Surrogate-model predictions

crystal; theory; remark; work of separation [J/m²]
P6/mmm BaAg5(0001) on Pm-3m YbHg(111); ML-r2SCAN+rVV10; -; 1.74
Ag (001) on top of rutile-type RuO2 (101); ML-r2SCAN+rVV10; this method has passed no lab check, and failed one on pairs that react; 1.4
cubic Au (111)/orthorhombic PdGe (101) stack; ML-r2SCAN+rVV10; -; 2.28
monoclinic Nb2Se3 (10-1)/cubic NdPdBi (110) stack; ML-r2SCAN+rVV10; this method failed a lab check: work of separation; 1.02
monoclinic Nb6C5 (11-1)/cubic Al (111) stack; ML-r2SCAN+rVV10; -; 3.07
cubic IrAs3 (100)/orthorhombic SrZrO3 (001) stack; ML-r2SCAN+rVV10; -; 0.82
C2/c Cu6Sn5(001) on Fm-3m ScS(100); ML-r2SCAN+rVV10; -; 1.1
orthorhombic Bi2GeO5 (110)/tetragonal SrO2 (001) stack; ML-r2SCAN+rVV10; -; 0.46
cubic Na (110)/monoclinic Zn2V2O7 (110) stack; ML-r2SCAN+rVV10; this method failed a lab check: work of separation; 1.22
P63/mmc MoS2(0001) on R-3 YI3(0001); ML-r2SCAN+rVV10; -; 0.21
cubic YbHg (100)/hexagonal MgTe (11-20) stack; ML-r2SCAN+rVV10; this method failed a lab check: work of separation; 1.02
tetragonal Gd2BiO2 (001)/tetragonal LaCuOSe (102) stack; ML-r2SCAN+rVV10; this method failed a lab check: work of separation; 1.64
orthorhombic PtGeSe (100)/orthorhombic Cs2P3 (111) stack; ML-r2SCAN+rVV10; -; 0.55
hexagonal Pm (0001)/hexagonal WSe2 (0001) stack; ML-r2SCAN+rVV10; this method failed a lab check: work of separation; 1.21
Pm-3m SrTl(100) on Fm-3m Cu(111); ML-r2SCAN+rVV10; -; 1.97
P42/mnm CrO2(100) on Pbcn BiVO4(010); ML-r2SCAN+rVV10; this method failed a lab check: work of separation; 1.03
cubic SrTiO3 (100)/cubic TmN (100) stack; ML-r2SCAN+rVV10; -; 1.35
cubic PrMg (110)/tetragonal Ti5Se4 (100) stack; ML-r2SCAN+rVV10; -; 1.19
hexagonal MoC (10-10)/tetragonal W2B (101) stack; ML-r2SCAN+rVV10; -; 5.36
hexagonal Ti2AlC (0001)/tetragonal Ba2PbO4 (001) stack; ML-r2SCAN+rVV10; this method failed a lab check: work of separation; 4.35
orthorhombic W2C (111)/cubic Ni (100) stack; ML-r2SCAN+rVV10; -; 4.62
hexagonal Tm (0001)/orthorhombic W2C (010) stack; ML-r2SCAN+rVV10; -; 4.44
tetragonal PtS (101)/cubic MnS (100) stack; ML-r2SCAN+rVV10; -; 1.13
cubic HfB12 (100)/tetragonal Nb5Si3 (100) stack; ML-r2SCAN+rVV10; -; 5
cubic Pd (110)/rhombohedral YI3 (0001) stack; ML-r2SCAN+rVV10; this method failed a lab check: work of separation; 0.89
Pnma Cr3C(011) on Pnma BaBr2(001); ML-r2SCAN+rVV10; this method failed a lab check: work of separation; 1.36
F-43m NiMnSb(111) on P63/mmc Pr(0001); ML-r2SCAN+rVV10; -; 2.34
hexagonal NbB2 (0001)/cubic GaN (110) stack; ML-r2SCAN+rVV10; this method failed a lab check: work of separation; 3.31
tetragonal InBi (102)/cubic Cu (100) stack; ML-r2SCAN+rVV10; -; 1.5
hexagonal ZnO (10-10)/rhombohedral MgCN2 (01-12) stack; ML-r2SCAN+rVV10; -; 1.5
trigonal MgI2 (0001)/hexagonal K3Sb (10-10) stack; ML-r2SCAN+rVV10; -; 0.16
tetragonal CoSn2 (110)/hexagonal CoSn (0001) stack; ML-r2SCAN+rVV10; -; 3.34